BaIr5B3 (P4/nbm) by ML-r2SCAN -> transverse contraction ratio 0.319
Y8Cu2Ga (C2/m) by ML-r2SCAN -> transverse contraction ratio 0.300
NaLiO (P4/nmm) by ML-r2SCAN -> transverse contraction ratio 0.234
LiGdTiSiO6 (P-1) by ML-r2SCAN -> transverse contraction ratio 0.277
ErFeW2O8 (P-1) by ML-r2SCAN -> transverse contraction ratio 0.316
TmMn4Al8 (I4/mmm) by ML-r2SCAN -> transverse contraction ratio 0.163
TbY4BiAu (R-3m) by ML-r²SCAN+rVV10 -> transverse contraction ratio 0.284
Sr5Si6 (P-6m2) by ML-r2SCAN -> transverse contraction ratio 0.218
TcNbCl4 (I41md) by ML-r2SCAN -> transverse contraction ratio 0.275
Mg4CuN2 (Amm2) by ML-r2SCAN -> transverse contraction ratio 0.271
Hf6FeNa2 (P-62m) by ML-r2SCAN -> transverse contraction ratio 0.290
Zn5Fe(AsO4)6 (P1) by ML-r²SCAN+U -> transverse contraction ratio 0.314
Ca7N10 (R-3m) by ML-r2SCAN -> transverse contraction ratio 0.263
scandium trihydride (P-3c1) by ML-r2SCAN -> transverse contraction ratio 0.202
YCuZn (C2/m) by ML-r2SCAN -> transverse contraction ratio 0.357
BaSnSi2O6 (Cmcm) by ML-r2SCAN -> transverse contraction ratio 0.274
Tb7Ho3Si3Ge23Ir7 (I-43m) by ML-r2SCAN -> transverse contraction ratio 0.295
Ag4Sb2MoIr2Pd30 (I4/mmm) by ML-r2SCAN -> transverse contraction ratio 0.359
FeRh3Sb12 (R-3) by ML-r2SCAN -> transverse contraction ratio 0.228
Ca6Nb2OF (Fm-3m) by ML-r2SCAN -> transverse contraction ratio 0.253
La4AsTe3 (Pm-3m) by ML-r2SCAN -> transverse contraction ratio 0.283
CaPtInGa2 (Imm2) by ML-r2SCAN -> transverse contraction ratio 0.341
HfZrAl3In3 (P4/mmm) by ML-r2SCAN -> transverse contraction ratio 0.284
MnZn3 (Pm-3m) by ML-r2SCAN -> transverse contraction ratio 0.246
La4RhZrTe2 (P2/m) by ML-r²SCAN+rVV10 -> transverse contraction ratio 0.318
CeTiAl14Ga2Ag4 (I-4) by ML-r2SCAN -> transverse contraction ratio 0.292
Y5W2O12 (Pmn21) by ML-r²SCAN+U -> transverse contraction ratio 0.304
La3MnP2Pd8Pt (Cmmm) by ML-r2SCAN -> transverse contraction ratio 0.347
Fe2PSc9 (P4/mmm) by ML-r2SCAN -> transverse contraction ratio 0.279
CuPd9Bi2 (P4/mmm) by ML-r2SCAN -> transverse contraction ratio 0.378
Tb6GaGeSb6Au6 (R-3m) by ML-r2SCAN -> transverse contraction ratio 0.321
BaCu6Te6Se (P2) by ML-r2SCAN -> transverse contraction ratio 0.290